Calculated results with some random noise added

approximate HSE06 run on monoclinic HfO2, nearest-neighbor pair of nitrogen at an oxygen site and substitutional fluorine on the oxygen sublattice (remark: F_O–N_O(+6) may not be converged; the host may rearrange around N_O(+6); N_O(+6) may not be converged) finished: binding energy for E_F pinned at the host's own trapped hole's level = -1.09 eV